Estimated by a model fitted to DFT

[surrogate r2SCAN+rVV10] film of Fm-3m HoS(100) on Fd-3m Ge(100) (remark: this method failed a lab check: work of separation): ideal work of separation = 1.6 J/m^2
[surrogate r2SCAN+rVV10] film of Pm-3m LaSn3(110) on P4_2/m PdS(110) (remark: this method failed a lab check: work of separation): ideal work of separation = 2.1 J/m^2
[surrogate r2SCAN+rVV10] Zn(0001)/rutile-structured MgF2(101) stack (remark: this method failed a lab check: a work of adhesion's change between two substrates): ideal work of separation = 0.3 J/m^2
[surrogate r2SCAN+rVV10] film of Im-3m Na(110) on Fddd RuGa2(001) (remark: this method failed a lab check: work of separation): ideal work of separation = 1.5 J/m^2
[surrogate r2SCAN+rVV10] film of R-3m SrSn2As2(0001) on P6_3/mcm Ti5Si3(0001): ideal work of separation = 2 J/m^2
[surrogate r2SCAN+rVV10] film of R-3m SrCN2(01-12) on Pbca ZnAs(010): ideal work of separation = 0.7 J/m^2
[surrogate r2SCAN+rVV10] Cmcm V2B3(010) on Ibam V6Si5(110): ideal work of separation = 4.5 J/m^2
[surrogate r2SCAN+rVV10] Fm-3m VH2(110) on R-3 MgPdF6(01-12) (remark: this method failed a lab check: work of separation): ideal work of separation = 3.5 J/m^2
[surrogate r2SCAN+rVV10] film of Fm-3m NiSi2(111) on Pm-3n Nb3Au(111): ideal work of separation = 3.9 J/m^2
[surrogate r2SCAN+rVV10] P63/mmc Ru(10-10) on I4/mmm In(001): ideal work of separation = 3.1 J/m^2
[surrogate r2SCAN+rVV10] Fm-3m Rh(100) on Pm-3m RuAl(110): ideal work of separation = 4.9 J/m^2
[surrogate r2SCAN+rVV10] film of I4/mmm NbGa3(101) on P6_3/mmc Cr2AlC(0001): ideal work of separation = 4.3 J/m^2
[surrogate r2SCAN+rVV10] Fm-3m Na2S(111) on Pm-3m BaSnO3(110): ideal work of separation = 0.6 J/m^2
[surrogate r2SCAN+rVV10] film of Pm-3m YbHg(110) on R-3m NaN3(11-20) (remark: this method failed a lab check: work of separation): ideal work of separation = 0.8 J/m^2
[surrogate r2SCAN+rVV10] film of Fm-3m RbCl(100) on Fm-3m CrN(100): ideal work of separation = 0.5 J/m^2
[surrogate r2SCAN+rVV10] film of P4_2/mnm MgH2(100) on Fm-3m CdF2(110): ideal work of separation = 1.6 J/m^2